Estimated by a model fitted to DFT

| crystal | theory | remark | result |
|---|---|---|---|
| pyrochlore lanthanum stannate (100) on a tetragonal Sr2ZnN2(001) substrate | surrogate r²SCAN+rVV10 | - | ideal work of separation (W_sep) 1.62 J/m2 |
| tetragonal titanium trialuminide (001) on a tetragonal zinc germanium arsenide (110) substrate | surrogate r²SCAN+rVV10 | this method failed a lab check: work of separation | ideal work of separation (W_sep) 2.16 J/m2 |
| cobalt aluminide (110) on top of C49-structured titanium disilicide (111) | surrogate r²SCAN+rVV10 | this method has passed no lab check, and failed one on pairs that react | separation work 3.12 J/m2 |
| Os(0001) on LaScO3(100) (orthorhombic perovskite structure) | surrogate r²SCAN+rVV10 | this method failed a lab check: a work of adhesion's change between two substrates | separation work 1.65 J/m2 |
| cubic LaCd(111) on a β-Ta2N(11-2-1) substrate | surrogate r²SCAN+rVV10 | - | ideal work of separation (W_sep) 2.34 J/m2 |
| Fm-3m Rh(111) on R3m KBrO3(11-20) | surrogate r²SCAN+rVV10 | this method failed a lab check: work of separation | ideal work of separation (W_sep) 0.79 J/m2 |
| trigonal Co2AlSi2(01-11) on an orthorhombic La2TiO5(001) substrate | surrogate r²SCAN+rVV10 | this method failed a lab check: work of separation | ideal work of separation (W_sep) 1.78 J/m2 |
| orthorhombic aluminum tantalate (010) on a rhombohedral KNdTe2(10-14) substrate | surrogate r²SCAN+rVV10 | - | ideal work of separation (W_sep) 1.05 J/m2 |
| Fd-3m MgAl2O4(100) on Pnma PrScO3(100) | surrogate r²SCAN+rVV10 | - | ideal work of separation (W_sep) 2.35 J/m2 |
| silver(001) on top of rhenium diboride (11−20) | surrogate r²SCAN+rVV10 | this method has passed no lab check, and failed one on pairs that react | separation work 2.76 J/m2 |
| hexagonal technetium(0001) on a monoclinic calcium orthovanadate (100) substrate | surrogate r²SCAN+rVV10 | this method failed a lab check: work of separation | ideal work of separation (W_sep) 1.18 J/m2 |
| cubic Pd3Sn(111) on a hexagonal rhenium(0001) substrate | surrogate r²SCAN+rVV10 | - | ideal work of separation (W_sep) 4.26 J/m2 |